cementite-type Cr3C(011)/cubic barium zirconate (100) interface by ML-r2SCAN+rVV10 with HSE06 band edges (remark: this method failed a lab check) => electron barrier 1.09 eV
tetragonal Y2ZrAl [P4/mmm, tetragonal] by ML-r2SCAN+rVV10 => bulk modulus 64 GPa
silicon/Mg0.5625Cd0.4375S heterojunction grown on Si0.5Ge0.5(001) by ML-HSE06 + SOC (remark: this method failed a lab check) => hole barrier from the first layer into the second 1.72 eV
In0.625Al0.375As/GaP0.0625Sb0.9375 on GaSb(001) by ML-HSE06 + SOC (remark: this method failed a lab check) => electron barrier from the first layer into the second 0.38 eV